Values estimated by a neural network for known or invented materials (not calculations):

ML-r2SCAN+rVV10 run on InTl4K3Br8 (P-1) finished: static dielectric constant ε0 = 15
ML-DFT-r2SCAN run on CuRh5Sb (P4/mmm) finished: predicted band gap Eg = 0.0 eV
ML-DFT-r2SCAN run on ZrV4F6 (C2/m) finished: formation enthalpy = -2.5 eV per atom
ML-DFT-HSE06 run on Sn4Te3Se (R3m), Al_Sn (remark: further charges may be stable) finished: charge-state transition level (0/−) referenced to the VBM = 0.1 eV
ML-DFT-r2SCAN run on non-crystalline ZrO2-Y2O3-SiO2 (molar ratio 55.4:20.5:24.1) (remark: a learned potential made the glass) finished: predicted Eg (with band tails) = 4.1 eV
ML-DFT-r2SCAN run on Te dissolved in Ir at 800 K finished: ΔG_seg (bulk → GB) = -1.3 eV
ML-DFT-r2SCAN run on Mo2C (Pbcn) finished: room-temperature resistivity = 35 μΩ cm
ML-DFT-r2SCAN run on Zn5SSe4(001) (I-4m2), from the bulk band edges finished: ionisation energy = 5.6 eV
ML-r2SCAN+rVV10 run on SnSr2P2 (P21/c) finished: hole mass = 0.7 m_e
ML-r2SCAN with HSE06's shift run on non-crystalline Ge54Hf20As18Te8 (remark: a learned potential made the glass; this method failed a lab check) finished: predicted optical band gap (Tauc) = 1.1 eV
ML-DFT-r2SCAN run on LaIr5 on O-terminated diamond(001) finished: interfacial energy = -2.4 J/m^2
ML-r2SCAN+rVV10 run on GaLaBa4Te5S2 (P63mc) finished: electron effective mass = 0.5 m_e
ML-DD-RSH-CAM run on AgP15 (P-1), C_P (remark: further charges may be stable) finished: charge-state transition level (0/−) referenced to the VBM = 0.6 eV
ML-r2SCAN+U, with HSE06's ε∞ run on Fe4Al2Sc3O13 (P21/m) finished: static dielectric constant ε0 = 19
ML-r2SCAN+rVV10 run on platinum silicide (011)/molybdenum(110) interface (remark: this method failed a lab check) finished: work of separation = 3.7 J/m^2
ML-DFT-r2SCAN run on LaHf4Ag (P4/mmm) finished: K0 = 83 GPa